Surrogate-model predictions

1. silicon, extra, interstitial Li atom beside interstitial Cl: estimated HSE06 binding energy for Cl_i(0) + Li_i(+1) + e⁻ → Cl_i–Li_i(0) 0.68 eV